Learned estimates of DFT results (not simulated directly):

crystal, space group, theory, remark, result
HfS2 monolayer/ZrSiSe interface, -, ML-r²SCAN+rVV10 with HSE06 band edges, this method failed a lab check, electron barrier height 0.29 eV
tetragonal Pd12InSn3, #123, "ML-r²SCAN, quasi-harmonic to first order", -, mean linear thermal expansion coefficient at 300 K from r2SCAN 13.9 ppm/°C
"In0.0625Ga0.9375As0.5625Sb0.4375/AlSb0.75As0.25 heterostructure, coherently strained to (110)-oriented AlAs0.25Sb0.75", -, ML-HSE06 + spin-orbit coupling, this method failed a lab check, band offset VBM(In0.0625Ga0.9375As0.5625Sb0.4375) − VBM(AlAs0.25Sb0.75) 0.34 eV
amorphous Al0.51B0.45Ti0.04O1.52, -, ML-r²SCAN+rVV10, a learned potential made the glass, density 2.67 g cm⁻³